TaRu/InAs(001) stack
functional: ML-r2SCAN with HSE06 band edges
remark: this method failed a lab check
barrier height Φ_Bn: -0.35 eV